Estimated by a model fitted to DFT

Crystal, Theory, Remark, Interfacial work of separation [J m-2]
YGe(010)/Zr3Te(101), estimated r2SCAN+rVV10, -, 2.06
Cu2ZnGeSe4(001)/NaH(100), estimated r2SCAN+rVV10, -, 0.79
Ca5P3O12F(0001)/hexagonal MoS2(0001), estimated r2SCAN+rVV10, -, 0.31
Fm-3m PrN(100) on F-43m CuCl(100), estimated r2SCAN+rVV10, -, 1.24
FeCo(110)/BaNbO3(110), estimated r2SCAN+rVV10, -, 2.21
I4/mmm La2O2Te(103) on I4/mmm Tb2O2Te(103), estimated r2SCAN+rVV10, -, 1.51
Na3OCl(110)/cubic CdSe(110), estimated r2SCAN+rVV10, -, 0.98
PaN(100)/Pt2Si(101), estimated r2SCAN+rVV10, -, 3.1
Fm-3m Cu(100) on I4/mcm Nb5Si3(110), estimated r2SCAN+rVV10, -, 3.57
Hf(0001)/Pt2Si(112), estimated r2SCAN+rVV10, -, 4.56
TiAl(110)/LaAsTe(001), estimated r2SCAN+rVV10, this method failed a lab check: work of separation, 1.5
Nb2B3(010)/NiSi2(110), estimated r2SCAN+rVV10, -, 3.71